Machine-learning estimates, not calculations

compound  functional  remark  result
Hf(0001) on VC(001) (rock salt structure)  ML-predicted r2SCAN+rVV10  this method has passed no lab check, and failed one on pairs that react  work of interfacial separation per unit area 4.25 J/m^2
CuSe2 (101) (Pnnm)/Al (100) (Fm-3m)  ML-predicted r2SCAN+rVV10  -  interface separation energy 1.97 J/m^2
ScPt (110) (Pm-3m)/ZrNi3 (0001) (P63/mmc)  ML-predicted r2SCAN+rVV10  -  interface separation energy 3.44 J/m^2
Ti2GaN (0001) (P63/mmc)/CeO2 (110) (Fm-3m)  ML-predicted r2SCAN+rVV10  this method failed a lab check: work of separation  interface separation energy 3.41 J/m^2
SrMg (100) (Pm-3m)/MoP (10-11) (P-6m2)  ML-predicted r2SCAN+rVV10  -  interface separation energy 2.58 J/m^2
Imm2 Cu2GeTe3(010) on Im-3m Fe(100)  ML-predicted r2SCAN+rVV10  -  interface separation energy 1.92 J/m^2
P63/m Nb3Se4(10-10) on I4/mmm WSi2(001)  ML-predicted r2SCAN+rVV10  -  interface separation energy 1.98 J/m^2
NbSe3 (001) (P21/m)/NiGe (011) (Pnma)  ML-predicted r2SCAN+rVV10  -  interface separation energy 0.87 J/m^2
Co (111) (Fm-3m)/NiS (11-20) (R3m)  ML-predicted r2SCAN+rVV10  -  interface separation energy 2.87 J/m^2
4H SiC(0001)A on R-3m Ba3Nb2O8(0001)  ML-predicted r2SCAN+rVV10  -  interface separation energy 2.18 J/m^2
ZrH2 (101) (I4/mmm)/MgS (100) (Fm-3m)  ML-predicted r2SCAN+rVV10  this method failed a lab check: work of separation  interface separation energy 0.67 J/m^2
Pm-3m ZrRh3(110) on P4/mmm CoPt(001)  ML-predicted r2SCAN+rVV10  -  interface separation energy 4.52 J/m^2